Cu2SiS3 in Cc | ML-r2SCAN+rVV10 and r2SCAN | hole Frohlich coupling: 0.4
SrY2MgO5 in Pnma | ML-r2SCAN meta-GGA | hole Frohlich coupling: 5
Ca2LaO2(AsO4) in Cmc21 | ML-r2SCAN meta-GGA | hole Frohlich coupling: 8
Zn5O4S in R3m | ML-r2SCAN+rVV10 and r2SCAN | hole Frohlich coupling: 1.9